| crystal | space group | theory | vibrational contribution to the free energy at 1000 K [meV/atom] |
|---|---|---|---|
| Ag2Y2SiS6 | Cc | ML-r²SCAN | -381 |
| cubic Bi2Sn2O7 | Fd-3m | ML-r²SCAN | -275 |
| SrY7Si8 | P21/m | ML-r²SCAN | -341 |
| tetragonal NiIrSbO6 | P4_2nm | ML-r²SCAN+U | -178 |
| monoclinic RbPrO2 | C2 | ML-r²SCAN | -356 |
| rhombohedral MgNbO3 | R-3 | ML-r²SCAN+U | -188 |
| Ba8Ra4Se9S3 | P21 | ML-r²SCAN+rVV10 | -522 |
| monoclinic V2MoC3 | C2/m | ML-r²SCAN | -156 |
| orthorhombic Pr2SO4 | Pnma | ML-r²SCAN | -256 |
| triclinic K6GeSi2O8 | P-1 | ML-r²SCAN | -281 |
| monoclinic MgCoP4O12 | C2/c | ML-r²SCAN+U | -131 |
| Hf6Ni16Ge7 | Fm-3m | ML-r²SCAN | -367 |